ML-r2SCAN+rVV10 with HSE06 band edges predicts that I4/mcm CuAl2(101) on Fdd2 Sr3As4(010) (remark: this method failed a lab check) has a Schottky barrier to the valence band of 0.7 eV.

ML-r2SCAN+rVV10 with HSE06 band edges predicts that hexagonal Sr(10$\bar{1}$0) deposited on orthorhombic FeP$_2$(101) (remark: this method failed a lab check) has a Schottky barrier to the valence band of 0.7 eV.